Machine-learning estimates, not calculations

## Pbcn V2C(110) on Pmmn TaNi3(010)
estimated r2SCAN+rVV10 results
work of separation: 5.49 J/m²

## orthorhombic ZrPtGe(100)/tetragonal CdZnTe2(001) [zincblende (100)] interface
estimated r2SCAN+rVV10 results
remark: this method failed a lab check: work of separation
work of separation: 2.02 J/m²

## cubic YPt3(111)/cubic CeO2(111) interface
estimated r2SCAN+rVV10 results
remark: this method failed a lab check: work of separation
work of separation: 1.56 J/m²

## cubic YB12(111)/cubic Cu(100) interface
estimated r2SCAN+rVV10 results
work of separation: 3.86 J/m²

## cubic Fe3Al(110)/cubic Ge(100) interface
estimated r2SCAN+rVV10 results
remark: this method failed a lab check: work of separation
work of separation: 2.65 J/m²

## cubic Pd3Sn(111)/trigonal CaMg2Sb2(0001) interface
estimated r2SCAN+rVV10 results
remark: this method failed a lab check: work of separation
work of separation: 1.41 J/m²

## cubic ScPt3(110)/cubic AlAs(100) interface
estimated r2SCAN+rVV10 results
remark: this method failed a lab check: work of separation
work of separation: 3.23 J/m²

## Immm Nb3B4(001) on Fm-3m SrF2(110)
estimated r2SCAN+rVV10 results
remark: this method failed a lab check: work of separation
work of separation: 0.69 J/m²

## hexagonal ZrTe(10-10)/cubic Na3OCl(110) interface
estimated r2SCAN+rVV10 results
remark: this method failed a lab check: work of separation
work of separation: 0.39 J/m²

## CuPd(110) on top of N-terminated antiperovskite-structured Ti3AlN(111)
estimated r2SCAN+rVV10 results
remark: this method has passed no lab check, and failed one on pairs that react
work of separation: 3.13 J/m²

## cubic ScPt(110)/trigonal Ti3O(0001) interface
estimated r2SCAN+rVV10 results
work of separation: 3.43 J/m²

## tetragonal Zr3Ge(100)/tetragonal BaTiO3(100) interface
estimated r2SCAN+rVV10 results
remark: this method failed a lab check: work of separation
work of separation: 2.98 J/m²

## cubic LaMg2(111)/hexagonal TaB2(0001) interface
estimated r2SCAN+rVV10 results
work of separation: 3.86 J/m²

## orthorhombic YSi(010)/cubic Li2O(111) interface
estimated r2SCAN+rVV10 results
remark: this method failed a lab check: work of separation
work of separation: 0.69 J/m²

## tetragonal Pd4S(100)/tetragonal ZnGeP2(100) interface
estimated r2SCAN+rVV10 results
remark: this method failed a lab check: work of separation
work of separation: 2.96 J/m²

## cubic ZrRu(110)/trigonal CaMg2Sb2(0001) interface
estimated r2SCAN+rVV10 results
remark: this method failed a lab check: work of separation
work of separation: 1.73 J/m²

## orthorhombic PtSi(100)/orthorhombic GdGaO3(110) interface
estimated r2SCAN+rVV10 results
remark: this method failed a lab check: work of separation
work of separation: 1.55 J/m²

## tetragonal ThOTe(001)/tetragonal Cu2ZnGeTe4(001) interface
estimated r2SCAN+rVV10 results
work of separation: 0.45 J/m²

## cubic LaSe(100)/tetragonal Ni2B(101) interface
estimated r2SCAN+rVV10 results
work of separation: 2.28 J/m²

## trigonal Ta2C(01-11)/monoclinic LaTaO4(100) interface
estimated r2SCAN+rVV10 results
remark: this method failed a lab check: work of separation
work of separation: 1.47 J/m²

## orthorhombic MoP2(111)/hexagonal Pt2Ge(10-11) interface
estimated r2SCAN+rVV10 results
work of separation: 2.8 J/m²

## P63/mcm Ta5N6(0001) on Fm-3m PrH2(111)
estimated r2SCAN+rVV10 results
work of separation: 1.72 J/m²

## cubic KH(100)/trigonal Te(10-10) interface
estimated r2SCAN+rVV10 results
work of separation: 0.29 J/m²

## tetragonal ZnSnP2(100)/cubic ZnS(100) interface
estimated r2SCAN+rVV10 results
work of separation: 0.87 J/m²